Provenance: each value below was estimated by a machine-learned model emulating the named method, and none was calculated or measured. Some random noise has been added.

For one Cr atom in an interstitial position attached to a complex of one vacancy and one Sn on adjoining lattice sites in Ge (Fd-3m) (remark: all defects neutral), we find the ML-estimated HSE06 interstitial-to-cluster binding energy to be 2.43 eV.
System: an interface between amorphous ErLaO3 and Si(001) containing substitutional N on the Si site (remark: an idealized interface; a learned potential made the glass); functional: ML-estimated r2SCAN; segregation energy per atom (most stable interface position minus a position inside the semiconductor): -1.7 eV.
For an empty Al lattice site with substitutional Sc on the Al site as its nearest neighbour in LaAlO3 (remark: all defects neutral), the binding energy at the ML-estimated HSE06 level of theory is -0.2 eV.
The entry for the complex formed when interstitial F joins the vacancy-dopant cluster P2V in germanium (remark: all defects neutral) records the ML-estimated HSE06 stepwise interstitial binding energy as about 1.6 eV.
In the case of Ru(0001) on rock salt-type LiF(001) with a sheet density of 1.3e15 Cl atoms per cm² between them (remark: not checked against measurements), the separation energy per unit area (after relaxation, impurity kept on the side that minimizes the energy) from ML-estimated r2SCAN is 0.1 J/m2.
Using ML-estimated HSE06, we find that the complex binding energy (sum of the two neutral formation energies minus that of the neutral pair) for a complex of substitutional Si on the P site and Ni at an interstitial site at nearest-neighbour separation in zinc-blende GaP is 1.69 eV.
Entry for Co at a site normally held by Si directly beside a single Cr atom replacing Si in 4H-SiC (remark: all defects neutral): ML-estimated HSE06 defect-pair binding energy = 1.0 eV.
Using ML-estimated HSE06, we find that the binding energy (cost of moving the two defects far apart, all species neutral) for germanium containing the B_i defect and an interstitial Na atom as nearest neighbours is 1.6 eV.
